formula, symmetry, case, theory, remark, result
RaTe, I213, -, ML-r2SCAN+rVV10, -, me* 0.4 m0
BaSeO4·H2O, C2/c, -, ML-r²SCAN, -, static dielectric constant ε0 7
Sc13Ni2, P-1, (011) surface, ML-RPBE, -, adsorption energy of OH calculated with the RPBE functional -2.6 eV
Pnma CsPbBr3(010) on P4/nmm WO3(001), -, -, ML-r2SCAN+rVV10 with HSE06 band edges, -, valence band offset (CsPbBr3 relative to WO3) 2.3 eV
triclinic N2 Se7 Zn2, P-1, -, ML-r2SCAN+U, -, E_form -0.1 eV atom⁻¹
monoclinic C9H13N3O5, P21, -, ML-r2SCAN+rVV10, -, shear modulus G 7 GPa
Ti3Mg on top of a-HfO2, -, -, ML-r²SCAN, a learned potential made the glass, W_sep (unrelaxed) 3.1 J m-2
hexagonal Ca2NiRhZn intermetallic, P-6m2, -, ML-r²SCAN, -, bulk modulus B0 69 GPa
Fe5Al6, Immm, (121) surface, ML-RPBE, -, adsorption energy of COOH calculated with the RPBE functional -1.0 eV
Ag37Te2, C2/m, (110) surface, ML-r²SCAN, -, ΔE_S* (r2SCAN) -0.8 eV
ruthenium containing dissolved iridium at 750 kelvin, -, -, ML-r²SCAN, -, ΔG_seg at grain boundaries -0.2 eV
diamond(110)/CaGe2 interface, -, -, ML-r2SCAN with HSE06 band edges, this method failed a lab check, n-type SBH 4.2 eV
crystalline HfTi on amorphous HfO2, -, -, ML-r²SCAN, a learned potential made the glass; this method failed a lab check, "Φm,eff 3.6 eV"
K4Ga4Se7, I4122, -, ML-r2SCAN+rVV10, -, estimated band gap 2.3 eV
amorphous Zn56N24Ge20 oxide, -, -, ML-r²SCAN, a learned potential made the glass, DC dielectric constant 11
amorphous S oxynitride with 20% N, -, -, ML-r²SCAN, a learned potential made the glass, energy of formation (E_form) -1.7 eV atom⁻¹
P63/mmc V2AlC(0001) on F-43m ZnS(110), -, -, ML-r2SCAN+rVV10 with HSE06 band edges, this method failed a lab check, n-type SBH 0.8 eV
Fm-3m SrCl2(111) on Cc Cu2SiSe3(010), -, -, ML-r2SCAN+rVV10, this method failed a lab check, separation work 0.4 J m-2
rhombohedral Y3Ta4 intermetallic, R-3, -, ML-r²SCAN, -, ħω_p 2.2 eV
melt-quenched amorphous Al0.45Y0.27La0.19Zr0.09O1.55, -, -, ML-r2SCAN+rVV10, a learned potential made the glass, Young's modulus E 112 GPa
tetragonal LiMnP (lithium manganese phosphide), P4/nmm, -, ML-r2SCAN+rVV10, -, bulk modulus B0 54 GPa
Sc18BiPd2Se12, Immm, -, ML-HSE, -, estimated band gap 0.0 eV
Y4AuSe3, Cmmm, (010) surface, ML-r²SCAN, -, WF 2.9 eV
triclinic Ge1 Mg2 N1 Pr3 Zr5, P1, (010) face, ML-r²SCAN, -, WF 3.1 eV
trigonal Al1 Fe2 Ge1 In1 Ni5, P3m1, -, ML-HSE, -, estimated band gap 0.0 eV
ZrMn4AlGe3O14, P21/c, -, ML-r2SCAN+U, -, effective hole mass 15 m0
tetragonal SrAu3Ga intermetallic, I4mm, -, ML-r²SCAN, -, E_form -0.6 eV atom⁻¹
monoclinic SrHgFeF7 (strontium mercury iron fluoride), P21/c, -, ML-r2SCAN+U, -, bulk modulus B0 64 GPa
amorphous Si49Mg44P7 oxide, -, -, ML-r2SCAN with HSE06's shift, a learned potential made the glass; this method failed a lab check, estimated Tauc gap 6.1 eV
rhombohedral N2 Na1 Ni1 O2 W1, R3m, -, ML-r2SCANh, -, optical dielectric constant 7.4
two-layer NbP2Te2 slab, -, -, ML-r2SCAN+rVV10, this method failed a lab check, interfacial work of separation 0.33 J m-2
amorphous As38Ge19Ta43, -, -, ML-r2SCAN+rVV10, a learned potential made the glass, Young's modulus E 101 GPa